Im-3m Mo(110) on Pnma CaTiO3(001) / ML-r2SCAN+rVV10 with HSE06 band edges (remark: this method failed a lab check) / electron Schottky barrier 0.18 eV
Sr2Nb5O9(001) [P4/mmm] on BaZrO3(100) [Pm-3m] / ML-r2SCAN+rVV10 with HSE06 band edges (remark: this method failed a lab check) / electron Schottky barrier 0.81 eV
TbZn(100) [Pm-3m] on MgO(100) [Fm-3m] / ML-r2SCAN+rVV10 with HSE06 band edges (remark: this method failed a lab check; 4f levels left out) / electron Schottky barrier 2.26 eV
HfTe3(001) [P21/m] on Al6Ge5(11-20) [R-3c] / ML-r2SCAN+rVV10 with HSE06 band edges (remark: this method failed a lab check) / electron Schottky barrier 0.64 eV
Pm-3m PdCu3(110) on P-62m NaO(10-10) / ML-r2SCAN+rVV10 with HSE06 band edges (remark: this method failed a lab check) / electron Schottky barrier 1.86 eV
ZrW2(110) [Fd-3m] on Dy2O3(110) [Ia-3] / ML-r2SCAN+rVV10 with HSE06 band edges (remark: this method failed a lab check; 4f levels left out) / electron Schottky barrier 1.23 eV
I4/mcm W2B(001) on R-3m CsICl2(01-12) / ML-r2SCAN+rVV10 with HSE06 band edges (remark: this method failed a lab check) / electron Schottky barrier 2.08 eV
ThSe(100) [Fm-3m] on Y2MoO6(110) [C2/c] / ML-r2SCAN+rVV10 with HSE06 band edges (remark: this method failed a lab check) / electron Schottky barrier 0.30 eV
MnAl(001) [P4/mmm] on Ge2As2Te5(0001) [P-3m1] / ML-r2SCAN+rVV10 with HSE06 band edges (remark: this method failed a lab check) / electron Schottky barrier -0.05 eV
Mg(0001) [P63/mmc] on CdSe(100) [F-43m] / ML-r2SCAN+rVV10 with HSE06 band edges (remark: this method failed a lab check) / electron Schottky barrier -0.05 eV
TiSe2(0001) [P-3m1] on NaTmS2(0001) [R-3m] / ML-r2SCAN+rVV10 with HSE06 band edges (remark: this method failed a lab check; 4f levels left out) / electron Schottky barrier 2.93 eV
NiSi2(111) [Fm-3m] on MnTe(10-10) [P63/mmc] / ML-r2SCAN+rVV10 with HSE06 band edges (remark: this method failed a lab check) / electron Schottky barrier 0.73 eV
Zr3Te(110) [I-4] on AlO2H(100) [Pnma] / ML-r2SCAN+rVV10 with HSE06 band edges (remark: this method failed a lab check) / electron Schottky barrier 2.33 eV
Gd2BiO2(001) [I4/mmm] on BeP2(110) [C2/c] / ML-r2SCAN+rVV10 with HSE06 band edges (remark: this method failed a lab check; 4f levels left out) / electron Schottky barrier 0.75 eV
TaN(10-11) [P-6m2] on ThS2(001) [Pnma], fit 2 / ML-r2SCAN+rVV10 with HSE06 band edges (remark: this method failed a lab check) / electron Schottky barrier -0.11 eV
CuAl(001) [C2/m] on AlSb(110) [F-43m] / ML-r2SCAN+rVV10 with HSE06 band edges (remark: this method failed a lab check) / electron Schottky barrier 0.98 eV
AlTi4N3(0001) [P63/mmc] on SnSe(100) [Pnma], fit 2 / ML-r2SCAN+rVV10 with HSE06 band edges (remark: this method failed a lab check) / electron Schottky barrier -0.05 eV
YSi2(001) [I41/amd] on BAsO4(100) [I-4], fit 2 / ML-r2SCAN+rVV10 with HSE06 band edges (remark: this method failed a lab check) / electron Schottky barrier 0.92 eV
I4/mmm In(001) on P4/mbm KAlF4(001), fit 2 / ML-r2SCAN+rVV10 with HSE06 band edges (remark: this method failed a lab check) / electron Schottky barrier 5.03 eV
Al(111) [Fm-3m] on RbLuS2(10-11) [R-3m] / ML-r2SCAN+rVV10 with HSE06 band edges (remark: this method failed a lab check) / electron Schottky barrier 0.76 eV
RuB2(110) [Pmmn] on Ge(110) [Fd-3m] / ML-r2SCAN+rVV10 with HSE06 band edges (remark: this method failed a lab check) / electron Schottky barrier 0.52 eV
K(110) [Im-3m] on TiS3(001) [P21/m] / ML-r2SCAN+rVV10 with HSE06 band edges (remark: this method failed a lab check) / electron Schottky barrier 0.23 eV
Fd-3m SrPd2(110) on F-43m InP(100) / ML-r2SCAN+rVV10 with HSE06 band edges (remark: this method failed a lab check) / electron Schottky barrier 0.40 eV
P6/mmm TaB2(0001) on Pnma YFeO3(110) / ML-r2SCAN+rVV10 with HSE06 band edges (remark: this method failed a lab check) / electron Schottky barrier 0.98 eV